# ML estimates for materials that may not exist

Formula	Space group	System	Method	Remark	Result
Si	Cmcm	In on Si's site, in the growth that favours it most	ML-r²SCAN with HSE06 band edges	further charges may be stable	formation energy with the Fermi level at midgap 1.14 eV
WRh$_3$/CdS (0001)	-	-	ML-r2SCAN	-	specific interfacial energy 1.06 J/m^2